Surrogate-model predictions

Ru2B3 (10-12)/Zr2InN (0001); estimated r²SCAN+rVV10; work of separation: 5 J/m²
Nb2B3 (010)/tin selenide (111) [Cmcm]; estimated r²SCAN+rVV10 (remark: this method failed a lab check: work of separation); work of separation: 2.7 J/m²
Fm-3m Au(100) on P6/mmm ThNi2(10-11); estimated r²SCAN+rVV10; work of separation: 3 J/m²
P63/mmc Zr(0001) on Fm-3m Li2Se(110); estimated r²SCAN+rVV10 (remark: this method failed a lab check: work of separation); work of separation: 1.2 J/m²
holmium (10-10)/aluminum (110); estimated r²SCAN+rVV10; work of separation: 2.7 J/m²
P6/mmm TaB2(10-11) on P63/mmc Ru(10-11); estimated r²SCAN+rVV10; work of separation: 4.5 J/m²
Y2BiO2 (101)/Nb3B4 (001); estimated r²SCAN+rVV10; work of separation: 1.9 J/m²
silver subfluoride (01-11)/gadolinium aluminate (100); estimated r²SCAN+rVV10 (remark: this method failed a lab check: work of separation); work of separation: 1.9 J/m²
titanium aluminide (101)–hafnium silicate (100) interface; estimated r²SCAN+rVV10 (remark: this method failed a lab check: a work of adhesion's change between two substrates); work of separation: 1.2 J/m²
hexagonal lanthanum (0001)/TaRu (111); estimated r²SCAN+rVV10; work of separation: 3.7 J/m²
pentatitanium trisilicide (0001)/hafnium diselenide (0001); estimated r²SCAN+rVV10 (remark: this method failed a lab check: work of separation); work of separation: 1.5 J/m²
LaNi2 (110)/barium stannate (100); estimated r²SCAN+rVV10 (remark: this method failed a lab check: work of separation); work of separation: 3 J/m²